## a-ZrO₂–MoNi interface, interfacial oxygen 4.5 nm⁻²
ML-r2SCAN meta-GGA results
remark: a learned potential made the glass; this method failed a lab check
effective workfunction Φ_eff: 4.56 eV